Properties predicted by machine learning for real and hypothetical materials (not simulated directly).

ML-r2SCAN+U run on rhombohedral calcium manganese oxide CaMnO3 [R-3c, rhombohedral], (11-20) facet finished: surface energy = 1.38 J/m2
ML-r2SCAN+rVV10 run on bilayer Lu2Te3 (remark: this method failed a lab check) finished: work of separation = 0.274 J/m²
ML-r²SCAN run on tetragonal CrRu2GeAs [I4/mcm, tetragonal] finished: bulk modulus = 175 GPa
ML-HSE06 on a learned potential's paths run on tetragonal Cu5BO3Se [I-4m2, tetragonal], selenium vacancy hopping, ion charge: 3, path: the easiest finished: migration barrier = 0.91 eV
ML-HSE run on trigonal Ga3Bi7S12Br4Cl4 [P3m1, trigonal] finished: predicted band gap = 2.00 eV
ML-r²SCAN run on trigonal Na2Si(PO4)2 [P-3, trigonal] finished: hole mass = 6.0 m_e
an ML model of a dielectric-dependent hybrid + spin-orbit coupling run on β-Al1.25In0.5Ga0.25O3/β-Ga2O3 heterostructure (substrate: β-Al0.75Ga1.25O3(−201)) (remark: this method failed a lab check) finished: hole barrier from the first layer into the second = 0.16 eV
ML-r2SCAN+U run on As5(HPO4)2(PO4)2·4H2O [C2/c] finished: hole mass = 8.8 m_e
ML-HSE06 + spin-orbit coupling run on Mg0.375Cd0.625Se/ZnTe heterostructure (substrate: InAs0.3125P0.6875(110)) (remark: this method failed a lab check) finished: hole barrier from the first layer into the second = -1.20 eV
ML-r2SCAN+rVV10 run on a-Ta0.6Zn0.08Te0.1S0.22 (remark: a learned potential made the glass) finished: formation energy = -0.34 eV/atom
ML-r2SCAN+rVV10 with HSE06 band edges run on Mo (110)/ZrO2 (111) (baddeleyite type) finished: electron barrier = 1.21 eV
ML-r²SCAN run on rhombohedral V12Cr intermetallic [R-3m, rhombohedral] finished: plasma frequency = 2.34 eV
ML-r2SCAN+rVV10 run on a-Ta0.12Si0.44N0.3H0.14 (2.278 g/cc) (remark: a learned potential made the glass) finished: formation energy = -0.57 eV/atom
an ML model of a learned potential run on amorphous Sr62Si29Ta9 oxynitride with 34% N finished: density = 4.43 g/cm³
ML-r2SCAN+rVV10 run on bilayer selenium (remark: this method failed a lab check) finished: work of separation = 0.298 J/m²
ML-r2SCAN+rVV10 run on cubic LaNi2 (110)/trigonal Ge2As2Te5 (0001) stack (remark: this method failed a lab check) finished: work of separation = 2.04 J/m²